Estimates, from a fitted model

Columns: ML-estimated characteristic Debye temperature [kelvin]; ML-estimated enthalpy of formation from the elements [eV per atom]
YbSb2Rh2 226, -0.81
VSi 651, -0.52
Ta2V2.41Si1.59 390, -0.46
Tb3Si6Ag2Mo6Au 358, -0.51
Pr0.98Sb0.81Te1.01Se0.2 223, -1.38
Gd3Sn9P3Au 212, -0.58
TlRh2Se3.89Te0.11 179, -0.46
VSnS2 278, -0.85